formula	method	interfacial energy per unit area (γ_int) [J m⁻²]
V3Pd on InGaAs2(110)	ML-r2SCAN	0.63
6H-SiC (0001) covered by LaSe	ML-r2SCAN	2.10
In₂AsP (001) covered by Ti₃Rh₅	ML-r2SCAN	0.60
ZnO (0001) covered by RhBi	ML-r2SCAN	1.16